ML-r2SCAN+rVV10 with HSE06 band edges gives single-layer HfSe₂ contacted by VTe₂ (remark: this method failed a lab check) a Schottky barrier height for electrons of 0.27 eV.
ML-r2SCAN+rVV10 with HSE06 band edges predicts that monolayer PdSe2 on CuZn(110) (remark: this method failed a lab check) has a Schottky barrier height for electrons of 0.94 eV.
ML-r2SCAN+rVV10 with HSE06 band edges gives single-layer PdS₂ contacted by As(0001) (remark: this method failed a lab check) a Schottky barrier height for electrons of 0.55 eV.
ML-r2SCAN+rVV10 with HSE06 band edges gives single-layer SnO contacted by Pt(110) (remark: this method failed a lab check) a Schottky barrier height for electrons of 2.16 eV.
ML-r2SCAN+rVV10 with HSE06 band edges gives single-layer ZrSe₃ contacted by Os(0001) (remark: this method failed a lab check) a Schottky barrier height for electrons of 0.18 eV.
ML-r2SCAN+rVV10 with HSE06 band edges predicts that single-layer ZrSe₂ contacted by ZrTe₂ (remark: this method failed a lab check) has a Schottky barrier height for electrons of 0.26 eV.
ML-r2SCAN+rVV10 with HSE06 band edges gives single-layer GaS contacted by ZrSiS (remark: this method failed a lab check) a Schottky barrier height for electrons of 1.28 eV.
ML-r2SCAN+rVV10 with HSE06 band edges predicts that monolayer BiOCl on Nb(110) (remark: this method failed a lab check) has a Schottky barrier height for electrons of -0.45 eV.
ML-r2SCAN+rVV10 with HSE06 band edges predicts that single-layer TiS₃ contacted by Al(110) (remark: this method failed a lab check) has a Schottky barrier height for electrons of 0.12 eV.
ML-r2SCAN+rVV10 with HSE06 band edges gives single-layer TiS₃ contacted by graphite (remark: this method failed a lab check) a Schottky barrier height for electrons of 0.30 eV.
ML-r2SCAN+rVV10 with HSE06 band edges gives single-layer phosphorene contacted by Al(111) (remark: this method failed a lab check) a Schottky barrier height for electrons of 0.41 eV.
ML-r2SCAN+rVV10 with HSE06 band edges predicts that single-layer PtSe₂ contacted by NbS₂ (remark: this method failed a lab check) has a Schottky barrier height for electrons of 1.56 eV.